Estimates for ideal, clean interfaces

{"compound": "Pnma IrSi(011) on P6/mmm ThIr5(10-10)", "method": "ML-r2SCAN+rVV10", "interfacial work of separation [J/m^2]": 3.68}
{"compound": "WC-type MoP (0001) covered by α-Ga (001)", "method": "ML-r2SCAN+rVV10", "interfacial work of separation [J/m^2]": 3.97}
{"compound": "hexagonal Tc (0001) covered by trigonal Sb₂Te (0001)", "method": "ML-r2SCAN+rVV10", "interfacial work of separation [J/m^2]": 1.9}
{"compound": "hexagonal Cr₂AlC (101̄0) covered by cubic Sr₃SnO (110)", "method": "ML-r2SCAN+rVV10", "interfacial work of separation [J/m^2]": 1.38}
{"compound": "cubic InP (111)B covered by trigonal ThCu₂P₂ (0001)", "method": "ML-r2SCAN+rVV10", "interfacial work of separation [J/m^2]": 1.25}
{"compound": "P6/mmm SrPd5(0001) on Pm-3m TbMg(100)", "method": "ML-r2SCAN+rVV10", "interfacial work of separation [J/m^2]": 4.01}
{"compound": "cubic Rb₂O (111) covered by hexagonal Sc₅Ge₃ (0001)", "method": "ML-r2SCAN+rVV10", "remark": "this method failed a lab check: work of separation", "interfacial work of separation [J/m^2]": 1.74}
{"compound": "CuZn(110) on GeO2(101) (rutile structure)", "method": "ML-r2SCAN+rVV10", "remark": "this method failed a lab check: a work of adhesion's change between two substrates", "interfacial work of separation [J/m^2]": 1.53}
{"compound": "I4/mmm TaNi2(112) on Pm-3n V3Sb(100)", "method": "ML-r2SCAN+rVV10", "interfacial work of separation [J/m^2]": 4.25}
{"compound": "tetragonal ScVO₄ (101) covered by L21 Co₂MnAl (111)", "method": "ML-r2SCAN+rVV10", "remark": "this method failed a lab check: work of separation", "interfacial work of separation [J/m^2]": 1.87}
{"compound": "hexagonal Mo₂GaC (0001) covered by cubic TiW (100) [bcc (100)]", "method": "ML-r2SCAN+rVV10", "interfacial work of separation [J/m^2]": 4.83}
{"compound": "Pnma SrHfO3(010) on Cmc21 SrBi2Ta2O9(100)", "method": "ML-r2SCAN+rVV10", "interfacial work of separation [J/m^2]": 1.96}
{"compound": "Fe (110) deposited on HfO₂ (100) (polar orthorhombic hafnia type)", "method": "ML-r2SCAN+rVV10", "remark": "this method failed a lab check: a work of adhesion's change between two substrates", "interfacial work of separation [J/m^2]": 1.76}
{"compound": "rhombohedral LiPb (112̄0) covered by hexagonal Nb₅N₆ (101̄0)", "method": "ML-r2SCAN+rVV10", "interfacial work of separation [J/m^2]": 2.17}
{"compound": "Y (0001) deposited on TiSi₂ (001) (C54 type)", "method": "ML-r2SCAN+rVV10", "remark": "this method has passed no lab check, and failed one on pairs that react", "interfacial work of separation [J/m^2]": 2.86}
{"compound": "monoclinic Lu₂WO₆ (101) covered by tetragonal ZrSiSe (001)", "method": "ML-r2SCAN+rVV10", "remark": "this method failed a lab check: work of separation", "interfacial work of separation [J/m^2]": 0.61}
{"compound": "TiO₂ (101) (I4₁/amd) covered by rutile CoF₂ (100)", "method": "ML-r2SCAN+rVV10", "interfacial work of separation [J/m^2]": 0.88}
{"compound": "Pt3Sn(111) on MoSi-ended Mo3Si(001) (A15 structure)", "method": "ML-r2SCAN+rVV10", "remark": "this method has passed no lab check, and failed one on pairs that react", "interfacial work of separation [J/m^2]": 3.73}
{"compound": "antifluorite Rh₂P (111) covered by tetragonal Ti₄O₅ (101)", "method": "ML-r2SCAN+rVV10", "interfacial work of separation [J/m^2]": 3.44}
{"compound": "Cmcm Hf3AlN(001) on F-43m BeTe(100)", "method": "ML-r2SCAN+rVV10", "remark": "this method failed a lab check: work of separation", "interfacial work of separation [J/m^2]": 1.93}
{"compound": "rock-salt NaI (100) covered by cubic Sr₃SnO (100)", "method": "ML-r2SCAN+rVV10", "remark": "this method failed a lab check: work of separation", "interfacial work of separation [J/m^2]": 0.44}
{"compound": "cubic BaMoO₃ (100) covered by TaN (101̄0) (P6̄m2)", "method": "ML-r2SCAN+rVV10", "interfacial work of separation [J/m^2]": 2.25}
{"compound": "hexagonal Zr₅Si₃ (101̄1) covered by fcc Pd (100)", "method": "ML-r2SCAN+rVV10", "interfacial work of separation [J/m^2]": 4.69}
{"compound": "cubic BeS (111)B covered by hexagonal SrIn₂P₂ (0001)", "method": "ML-r2SCAN+rVV10", "interfacial work of separation [J/m^2]": 0.93}